Source of all values: a machine-learned model estimating the named method's output, not calculations or measurements. Some random noise has been added.

For reference, the estimated r2SCAN relaxed separation work for the Sn(100)-on-polar orthorhombic hafnia-type ZrO2(110) interface carrying N impurities at 3.6e14 cm⁻² (remark: not checked against measurements) is about 1.0 J/m².
System: Cd(0001) on FeSi-type CoSi(110) with 2.5 Mn atoms per square nanometre between them (remark: this method has passed no lab check, and failed one on pairs that react); functional: estimated r2SCAN+rVV10; work of separation: about 1.50 J/m2.
In the estimated r2SCAN description of Rh(001) on ThO2(111) (fluorite structure) with 1.2e15 H atoms per square centimetre where the two meet (remark: not checked against measurements), the interfacial work of separation (both surfaces relaxed, impurity retained by the one that binds it more strongly) is 0.40 J/m2.
Estimated impurity-modified work of separation for Pb(001) in contact with Ta-ended TaB2(0001) (aluminium diboride structure) across an interface containing 5.1e14 atoms/cm² of Zr (remark: not checked against measurements) (estimated r2SCAN): about 2.5 J/m².
Density functional theory with estimated r2SCAN+rVV10 puts the interfacial work of separation (both surfaces relaxed, impurity retained by the one that binds it more strongly) for the interface between Cr(110) and NbN(001) (rock salt structure) containing B at 6.9 atoms per nm² (remark: this method has passed no lab check, and failed one on pairs that react) at 3.5 J/m2.
Estimated r2SCAN puts the relaxed work of separation (cost per unit area of detaching the film, with the impurity on the more favourable face) for an interface holding B at 0.46 monolayer coverage between Rh(111) and β-NaFeO2-type LiGaO2(010) (remark: not checked against measurements) at about 2.88 J/m2.
Evaluating the work of adhesion (energy per area to part the interface into relaxed surfaces, leaving the impurity where the energy is lower) for Ir(001)/Ga2O3(11-20) (corundum structure) with Al at 0.64 monolayer coverage between film and substrate (remark: this method failed a lab check: a work of adhesion's change between two substrates) with estimated r2SCAN+rVV10 gives 2.96 J/m².
For the work of separation (relaxed, with the impurity staying on whichever surface gives the lower energy) of the Pd(001)/SrMoO3(110) (cubic perovskite structure) stack with 5.6e14 atoms/cm² of B between the layers (remark: not checked against measurements), estimated r2SCAN yields 1.2 J/m².
If estimated r2SCAN+rVV10 is used for an interface holding a sheet density of 6.0e14 O atoms per cm² between Au(001) and IrSi(011) (MnP structure) (remark: this method has passed no lab check, and failed one on pairs that react), the resulting interfacial work of separation is 1.3 J/m2.
Entry for Pd(111) on delafossite-type PdCoO2(01-12) with B at a dose of 1.9e14 cm^-2 where the two meet (remark: not checked against measurements): estimated r2SCAN relaxed work of separation (cost per unit area of detaching the film, with the impurity on the more favourable face) = 1.8 J/m2.
Using estimated r2SCAN, we find that the relaxed work of separation (cost per unit area of detaching the film, with the impurity on the more favourable face) for B-ended aluminium diboride-type HfB2(0001) covered first with 1.2e15 atoms/cm² of S and then with Cd(0001) (remark: not checked against measurements) is about 0.7 J/m².
At the estimated r2SCAN level, the relaxed work of separation (cost per unit area of detaching the film, with the impurity on the more favourable face) for Pd(001) bonded to SnO2(101) (rutile structure) with H at an areal density of 11.7 nm^-2 in between (remark: not checked against measurements) is about 1.0 J/m².
Here the relaxed work of separation for the interface between Nb(110) and NaCl(110) (rock salt structure) containing 1/2 ML of F (remark: not checked against measurements) is given by estimated r2SCAN as 0.4 J/m².
